Approximate values from a learned model for materials that may not exist (not calculations).

At the ML-r²SCAN shifted to the HSE06 gap level, MgZn3S4 (space group P2/m) shows a η<sub>max</sub> of an ideal 0.5 μm thick solar cell (direct transitions only) of 1.0 %.